{"formula": "BaAu2SiS4", "sg": "I222", "xc": "ML-HSE", "below-gap reflectance": 0.165}
{"formula": "HgGe10O2H8Br2", "sg": "Cmmm, No. 65", "xc": "ML-HSE", "below-gap reflectance": 0.170}
{"formula": "Co2AlCrO6", "sg": "R3", "xc": "ML-r2SCAN+U and HSE06", "below-gap reflectance": 0.152}
{"formula": "HfCa2S7", "sg": "P-3, No. 147", "xc": "ML-r²SCAN", "below-gap reflectance": 0.171}
{"formula": "AlMg2SbO6", "sg": "Cc, No. 9", "xc": "ML-r2SCAN+U and HSE06", "below-gap reflectance": 0.083}
{"formula": "Ag2Sc2CaSrSe6", "sg": "P-1, No. 2", "xc": "ML-HSE", "below-gap reflectance": 0.205}
{"formula": "RuRaCrO6", "sg": "P4_2nm, No. 102", "xc": "ML-PBEsol+U", "below-gap reflectance": 0.238}
{"formula": "Sn3Ti6LaO18", "sg": "Pm, No. 6", "xc": "ML-HSE", "below-gap reflectance": 0.153}
{"formula": "Ba2LaRuO6", "sg": "Fm-3m", "xc": "ML-HSE", "below-gap reflectance": 0.143}
{"formula": "NiP2F12", "sg": "P-1, No. 2", "xc": "ML-r2SCAN+U+rVV10 and HSE06", "below-gap reflectance": 0.0301}
{"formula": "NbMgLa2O6", "sg": "R-3, No. 148", "xc": "ML-r²SCAN", "below-gap reflectance": 0.161}
{"formula": "MnFeV2O8", "sg": "P1", "xc": "ML-HSE", "below-gap reflectance": 0.140}